1. amorphous As25W8Te67: ML-r2SCAN+rVV10 (remark: a learned potential made the glass) mass density (ρ) 5.63 g/cc
2. Zr4Co3In (Pm, #6): ML-r2SCAN plasma frequency 1.89 eV
3. Rb3SiPo3 (C2/m): ML-r2SCAN+rVV10 conduction-band effective mass 0.37 m_e
4. K4Hg2PoSe (R-3m, #166): ML-r2SCAN+rVV10 enthalpy of formation -0.86 eV per atom